Neural-network predictions for possibly hypothetical materials (not calculations)

At the ML-r²SCAN+rVV10 with HSE06 band edges level, a DyNiSb (100) [F-43m]/Sr<sub>2</sub>BiSbO<sub>6</sub> (01-12) [R-3] stack, fit 3 (remark: 4f levels left out) shows a conduction offset (film less substrate) of -0.68 eV.
At the ML-r²SCAN+rVV10 with HSE06 band edges level, Fm-3m Ar(100) on Fm-3m NaH(100) shows a conduction offset (film less substrate) of -0.53 eV.